These calculated values have been blurred a little, so none is exact.

For the ΔΦBn of substitutional Sn on Si site 1 (1 Ge and 3 Si neighbors) in layer 3 of the a-Ti0.50(Si,Ge)0.50/Si0.5Ge0.5 interface (sample 13), approximate r²SCAN (Ansatz, on VASP's structure) yields about 0.13 eV.
The approximate HSE06 + SOC ΔΦBn for the As dopant occupying Si site 2 in plane 1 of an amorphous Ti0.50Si0.50 contact to Si (2 Ti and 2 Si nearest neighbors, sample 10) is -0.11 eV.
Estimated upper-bound migration barrier for 2D percolation within the (0 0 1) plane for Hf migration by the interstitial mechanism in InGaZnO4 (P2/m, ordered crystalline, charge +4) (remark: In r2SCAN a form with the displaced host atom further from the guest, or the host further rearranged, lies up to 0.9 eV below the lowest compact form) (approximate r2SCAN): 2.1 eV.
Entry for an yttrium substitutional on tin adjacent to an yttrium substitutional on tin in tetragonal tin(II) oxide: approximate r2SCAN pair binding energy (isolated defects minus complex) for (Y_Sn-Y_Sn)²⁺ from Y_Sn⁺ + Y_Sn⁺ = 0.13 eV.
For copper hopping between interstitial positions in fluorite-type calcium difluoride (#225, singly positive), the E_mig for 3D diffusion at the approximate r2SCAN level of theory is about 1.39 eV.
If approximate r2SCAN is used for Cu in an interfacial interstitial site of the Si0.5Ge0.5/Si(110) heterostructure (0.6×10¹⁴ per cm²) (remark: the alloy is an ordered stand-in), the resulting segregation energy from bulk Si is 0.02 eV.
For a vacancy of C next to a vacancy of Si in 3C-SiC (F-43m) (remark: v_Si can rearrange into a lower defect), the pair binding energy (isolated defects minus complex) for (V_C-V_Si)⁻ from V_C⁰ + V_Si⁻ expected from approximate r2SCAN is 3.2 eV.
Estimated hole barrier from In0.4375Al0.4375Ga0.125P0.625Sb0.375 into In0.125Al0.875P0.5625Sb0.4375 for the In0.4375Al0.4375Ga0.125P0.625Sb0.375/In0.125Al0.875P0.5625Sb0.4375 interface, pseudomorphic on InP(001) (approximate HSE06 + SOC): 0.21 eV.
If approximate r²SCAN+rVV10 with HSE06 band edges is used for the cubic AlAs(110)/hexagonal MoSe2(0001) heterojunction, the resulting hole barrier from AlAs into MoSe2 is -0.77 eV.
The approximate r2SCAN value of the lowest total energy found for defects 4.47 Å apart minus that of the nearest pair in the -2 charge state for a beryllium substitutional on gallium adjacent to a magnesium substitutional on gallium in monoclinic gallium sesquioxide is -0.10 eV.
We consider gold hopping between interstitial positions in diamond-cubic carbon (#227, singly negative), for which the approximate HSE06 E_mig for 3D diffusion is about 7.8 eV.
Note on Al migration by the vacancy mechanism in W (Im-3m, bcc, on W's site, paired with a vacancy of W): maximum E_saddle among steps that move the dopant with approximate r2SCAN is about 1.2 eV.
For a system consisting of interstitial F next to interstitial O in 4H-SiC (P63mc), the approximate HSE06 pair binding energy (isolated defects minus complex) for EF at the VBM is 1.17 eV.
For a system consisting of the titanium–vacancy pair moving on the hafnium sublattice in monoclinic hafnium(IV) oxide (#14, net charge -4), the approximate r2SCAN ΔEm ([0 0 1] direction) is about 2.02 eV.
Note that the approximate r2SCAN segregation energy from bulk Ge for Br as an interstitial at the interface of Si0.5Ge0.5 on Ge(001) (0.78×10¹⁴ per cm²) (remark: the alloy is an ordered stand-in) is about -0.2 eV.
With the approximate HSE06 functional, the electron barrier from In0.5Ga0.5P into In0.5Al0.5P for the In0.5Al0.5P/In0.5Ga0.5P(001) interface works out to 0.44 eV.
Based on approximate HSE06 + SOC, the electron barrier from GaAs0.875Sb0.125 into AlAs0.625Sb0.375 for the GaAs0.875Sb0.125/AlAs0.625Sb0.375 interface, pseudomorphic on GaAs(001) is estimated at -0.2 eV.
With exchange and correlation described by approximate r2SCAN, the interface segregation energy with respect to a bulk-like site in Si0.5Ge0.5 for As in place of Ge or Si at the interface of Si0.5Ge0.5 on Ge(001) (1.55×10¹⁴ per cm²) (remark: the alloy is an ordered stand-in) is about 0.05 eV.
